Approximate values from a learned model for known or invented materials.

ML-r2SCAN run on ZrTa8Ga8Cu7 intermetallic (space group Cm, No. 8) finished: Drude plasma energy ħΩ_p = 2.44 eV
ML-r2SCAN run on Ti2Co2Sn intermetallic (space group R-3m, No. 166) finished: Drude plasma energy ħΩ_p = 2.67 eV
ML-r2SCAN run on titanium aluminum cobalt antimonide (Ti7Al2Co4Sb9) (space group P2/m, No. 10) finished: Drude plasma energy ħΩ_p = 1.63 eV
ML-r2SCAN run on Zr5PdSb3 (space group P63/mcm) finished: Drude plasma energy ħΩ_p = 2.79 eV
ML-r2SCAN run on ZrPt6Zn5 intermetallic (space group Cmmm, No. 65) finished: Drude plasma energy ħΩ_p = 5.09 eV
ML-r2SCAN run on yttrium aluminum gallium silicide (Y9Al2GaSi9) (space group Imm2, No. 44) finished: Drude plasma energy ħΩ_p = 2.74 eV
ML-r2SCAN run on Hf2Zr15NbZn12 intermetallic (space group Pmmm, No. 47) finished: Drude plasma energy ħΩ_p = 2.15 eV
ML-r2SCAN run on Nb2Al5Co6Ni6Ir5 (space group Immm) finished: Drude plasma energy ħΩ_p = 2.59 eV
ML-r2SCAN run on Sr3InZn3 intermetallic (space group C2/m, No. 12) finished: Drude plasma energy ħΩ_p = 2.81 eV
ML-r2SCAN run on NbCuGa (space group P3) finished: Drude plasma energy ħΩ_p = 2.30 eV
ML-r2SCAN run on Zr2RuZn (space group P4/mmm) finished: Drude plasma energy ħΩ_p = 3.35 eV
ML-r2SCAN run on Zr2Pd2In intermetallic (space group P4/mbm, No. 127) finished: Drude plasma energy ħΩ_p = 3.66 eV